Estimates for ideal, clean interfaces

At the ML-estimated r2SCAN+rVV10 level, WB2(10-12) [P63/mmc] with an In(101) [I4/mmm] overlayer shows a work per unit area to separate the interface into two free surfaces of 2.1 J/m^2.

According to ML-estimated r2SCAN+rVV10, F-43m InAs(110) on Im-3 IrAs3(110) has a work per unit area to separate the interface into two free surfaces of 1.4 J/m^2.